Estimated by a model fitted to DFT

- monoclinic HfO2, K on Hf's site next to interstitial N: ML-HSE06 (remark: shallow levels aren't counted) position of the 0/-1 level above the VBM 1.87 eV